Approximate values from a learned model for real and hypothetical materials (not calculations).

Within ML-r2SCAN meta-GGA, Sr$_{2}$Ag$_{2}$CuNiF$_{14}$ (Fmm2, No. 42) is found to have a distance to the next valence band of its spin of 0.08 eV.
Within ML-r2SCAN+U, Fe$_{5}$Te$_{2}$I$_{8}$ (Cm, No. 8) is found to have a distance to the next valence band of its spin of 0.08 eV.
Within ML-r2SCAN meta-GGA, AgVBeF$_{6}$ (C2, No. 5) is found to have a distance to the next valence band of its spin of 0.03 eV.
SrAg$_{2}$MnV$_{2}$O$_{8}$ (C2/c, No. 15) was studied in ML-r2SCAN+U, where its distance to the next valence band of its spin equals 0.03 eV.